# Predictions of a model fitted to DFT for possibly hypothetical materials (not calculations)

Within ML-r2SCAN with HSE06 band edges, a Se-site vacancy (V_Se) in triclinic Ga3AgSbAsSe2 [P-1] (in the growth that favours it most) (remark: further charges may be stable) is found to have a formation energy with the Fermi level at midgap of 1.6 eV.
Bi replacing Si (Bi_Si) in monoclinic Ag2CdSiSe2S2 [C2] was studied in an ML model of the study of a defect (r2SCAN, against HSE06's band edges) (remark: further charges may be stable), where its defect formation energy E_f (E_F at midgap, most favorable chemical potentials) equals 1.3 eV.
Mg replacing Na (Mg_Na) in tetragonal NaB3 [P4/mbm] was studied in an ML model of the study of a defect (r2SCAN, against HSE06's band edges) (remark: further charges may be stable), where its defect formation energy E_f (E_F at midgap, most favorable chemical potentials) equals 1.1 eV.
Within ML-r2SCAN+rVV10 with HSE06 band edges, Mg on Sc's site in Sc2GeSe4 [Fd-3m] (in the growth that favours it most) (remark: further charges may be stable) is found to have a formation energy with the Fermi level at midgap of -0.3 eV.
S on Na's site in Na6Mg3Zr3Al2S15 [P1] (in the growth that favours it most) was studied in ML-r2SCAN+rVV10 with HSE06 band edges (remark: further charges may be stable), where its formation energy with the Fermi level at midgap equals 1.2 eV.
Within ML-r2SCAN with HSE06 band edges, interstitial H in ZnGaAsS [R3m] (in the growth that favours it most) (remark: further charges may be stable) is found to have a formation energy with the Fermi level at midgap of 2.0 eV.
P at an interstitial site (P_i) in tetragonal SnSe2 [I-42d] was studied in an ML model of the study of a defect (r2SCAN+rVV10, against HSE06's band edges) (remark: further charges may be stable), where its defect formation energy E_f (E_F at midgap, most favorable chemical potentials) equals 1.5 eV.
Within ML-r2SCAN+rVV10 with HSE06 band edges, S vacancy in AuInMoS4 [P21] (in the growth that favours it most) (remark: further charges may be stable) is found to have a formation energy with the Fermi level at midgap of 1.7 eV.
Within ML-r2SCAN with HSE06 band edges, an Y-site vacancy (V_Y) in orthorhombic YInO3 [Ibca] (in the growth that favours it most) (remark: further charges may be stable) is found to have a formation energy with the Fermi level at midgap of 4.9 eV.
Within ML-r2SCAN with HSE06 band edges, a Ca-on-Sr antisite defect (Ca_Sr) in monoclinic Sr2CaTeO6 [C2/m] (in the growth that favours it most) (remark: further charges may be stable) is found to have a formation energy with the Fermi level at midgap of 0.2 eV.
Interstitial Ge (Ge_i) in triclinic TeGe7P10 [P1] (in the growth that favours it most) was studied in ML-r2SCAN with HSE06 band edges (remark: further charges may be stable), where its formation energy with the Fermi level at midgap equals 1.5 eV.
Within ML-r2SCAN with HSE06 band edges, Mn replacing Cu (Mn_Cu) in trigonal SrCu2GeS4 [P3221] (in the growth that favours it most) (remark: further charges may be stable) is found to have a formation energy with the Fermi level at midgap of 0.7 eV.
Within ML-r2SCAN+rVV10 with HSE06 band edges, Te vacancy in SnTe [R3m] (in the growth that favours it most) (remark: further charges may be stable) is found to have a formation energy with the Fermi level at midgap of 1.8 eV.
Within ML-r2SCAN with HSE06 band edges, Eu replacing Li (Eu_Li) in monoclinic Li6BeO4 [Cm] (in the growth that favours it most) (remark: further charges may be stable) is found to have a formation energy with the Fermi level at midgap of 2.1 eV.
Within ML-r2SCAN+rVV10 with HSE06 band edges, interstitial Se (Se_i) in rhombohedral Zn2AlCr3Se8 [R-3m] (in the growth that favours it most) (remark: further charges may be stable) is found to have a formation energy with the Fermi level at midgap of 2.7 eV.
Al on Si's site in Al4SiO8 [C2/m] (in the growth that favours it most) was studied in ML-r2SCAN with HSE06 band edges (remark: further charges may be stable), where its formation energy with the Fermi level at midgap equals -1.2 eV.
Ge replacing O (Ge_O) in triclinic Te2O3F2 [P-1] (in the growth that favours it most) was studied in ML-r2SCAN+rVV10 with HSE06 band edges (remark: further charges may be stable), where its formation energy with the Fermi level at midgap equals 4.1 eV.
Cl replacing O (Cl_O) in monoclinic Zn2GeO4 [P21/c] (in the growth that favours it most) was studied in ML-r2SCAN with HSE06 band edges (remark: further charges may be stable), where its formation energy with the Fermi level at midgap equals 0.4 eV.
An Y-on-Nb antisite defect (Y_Nb) in cubic Sr2YNbO6 [Fm-3m] (in the growth that favours it most) was studied in ML-r2SCAN with HSE06 band edges (remark: further charges may be stable), where its formation energy with the Fermi level at midgap equals 0.0 eV.
F replacing S (F_S) in cubic ordered ZnSe0.875S0.125 [F-43m] (in the growth that favours it most) was studied in ML-r2SCAN with HSE06 band edges (remark: further charges may be stable), where its formation energy with the Fermi level at midgap equals 1.0 eV.
N replacing S (N_S) in tetragonal Ag2HgSiS4 [I-42m] (in the growth that favours it most) was studied in ML-r2SCAN with HSE06 band edges (remark: further charges may be stable), where its formation energy with the Fermi level at midgap equals 2.9 eV.
Within an ML model of the study of a defect (r2SCAN+rVV10, against HSE06's band edges), Sr on Cs's site in Cs6CdGeSb4 [R3c] (remark: further charges may be stable) is found to have a defect formation energy E_f (E_F at midgap, most favorable chemical potentials) of 0.7 eV.
Within ML-r2SCAN+rVV10 with HSE06 band edges, Br on S's site in Nb2PS10 [P21212] (in the growth that favours it most) (remark: further charges may be stable) is found to have a formation energy with the Fermi level at midgap of 1.5 eV.
Interstitial Si in SrSiO3 [R-3m] (in the growth that favours it most) was studied in ML-r2SCAN with HSE06 band edges (remark: further charges may be stable), where its formation energy with the Fermi level at midgap equals 4.7 eV.
Zr replacing Y (Zr_Y) in tetragonal Y2Hf2O5Se2 [I4/mmm] (in the growth that favours it most) was studied in ML-r2SCAN with HSE06 band edges (remark: further charges may be stable), where its formation energy with the Fermi level at midgap equals 0.9 eV.
Within an ML model of the study of a defect (r2SCAN, against HSE06's band edges), Se replacing N (Se_N) in monoclinic Zr2ON2 [C2/m] (remark: further charges may be stable) is found to have a defect formation energy E_f (E_F at midgap, most favorable chemical potentials) of 2.0 eV.
Within an ML model of the study of a defect (r2SCAN, against HSE06's band edges), H at an interstitial site (H_i) in trigonal YCu2ScTe2Se2 [P3m1] (remark: further charges may be stable) is found to have a defect formation energy E_f (E_F at midgap, most favorable chemical potentials) of 1.3 eV.
Interstitial Ag in AgAsS2 [R-3] was studied in an ML model of the study of a defect (r2SCAN+rVV10, against HSE06's band edges) (remark: further charges may be stable), where its defect formation energy E_f (E_F at midgap, most favorable chemical potentials) equals 0.9 eV.
Within ML-r2SCAN with HSE06 band edges, a Ge-on-Pt antisite defect (Ge_Pt) in orthorhombic Pt7GeO16 [Immm] (in the growth that favours it most) (remark: further charges may be stable) is found to have a formation energy with the Fermi level at midgap of 0.0 eV.
Within ML-r2SCAN with HSE06 band edges, Cr on Ga's site in Ga7AlAs8 [F-43m] (in the growth that favours it most) (remark: further charges may be stable) is found to have a formation energy with the Fermi level at midgap of 1.3 eV.
Within ML-r2SCAN+rVV10 with HSE06 band edges, interstitial Sr (Sr_i) in orthorhombic Sr2Mg3S5 [Aea2] (in the growth that favours it most) (remark: further charges may be stable) is found to have a formation energy with the Fermi level at midgap of 2.3 eV.
Within ML-r2SCAN+rVV10 with HSE06 band edges, a Sb-on-Al antisite defect (Sb_Al) in monoclinic ordered AlSb0.8P0.2 [P21] (in the growth that favours it most) (remark: further charges may be stable) is found to have a formation energy with the Fermi level at midgap of 1.6 eV.